Predictions of a model fitted to DFT for known or invented materials (not first-principles results).

[ML-DFT (r2SCAN)] BiCsHg [P21/m, #11]: vibrational free energy F_vib at T = 1000 K = -648 meV per atom
[ML-DFT (r2SCAN)] CaSiSr [F-43m, #216]: vibrational free energy F_vib at T = 1000 K = -421 meV per atom